Approximate values from a learned model for materials that may not exist (not calculations):

Q: What does ML-r2SCAN give for TeAlB6 (Cmce)?
A: The electronic part of the relative permittivity at the r²SCAN level is 8.8.

Task: estimate the ML-HSE06 result for MgScCr2O8·2H2O (P-1).
Answer: clamped-ion dielectric permittivity ε(∞) 3.23

Q: What does ML-r2SCANh give for zirconium tin oxide (Zr3SnO8) (I41/a)?
A: The clamped-ion dielectric permittivity ε(∞) is 4.66.

Q: What does ML-HSE06 give for calcite-type thulium borate?
A: The clamped-ion dielectric permittivity ε(∞) is 3.11.

Q: What does ML-r2SCAN give for AgTeO2F (P21/m)?
A: The electronic part of the relative permittivity at the r²SCAN level is 4.19.

Task: estimate the ML-HSE06 result for calcium magnesium tungsten nitride (CaMg2WN4) (Pmn21).
Answer: clamped-ion dielectric permittivity ε(∞) 4.49

Q: What does ML-r2SCAN give for BaSn4P6O24 (R-3)?
A: The clamped-ion dielectric permittivity ε(∞) is 2.78.

Task: estimate the ML-r2SCAN result for mullite-type Fe4Bi2O9.
Answer: electronic part of the relative permittivity at the r²SCAN level 5.44

Task: estimate the ML-HSE06 result for barium strontium platinum oxide (BaSrPtO3) (C2/m).
Answer: clamped-ion dielectric permittivity ε(∞) 4.78

Task: estimate the ML-HSE06 result for ZrAl10Tl8Cs2Ge9O40 (P1).
Answer: clamped-ion dielectric permittivity ε(∞) 2.93

Task: estimate the ML-r2SCAN and r2SCAN+rVV10 result for barium silver sulfide (BaAg2S2) (P-3m1).
Answer: clamped-ion dielectric permittivity ε(∞) 6.43

Task: estimate the ML-HSE06 result for TaMn2Ba4SbO11F (I41md).
Answer: clamped-ion dielectric permittivity ε(∞) 4.40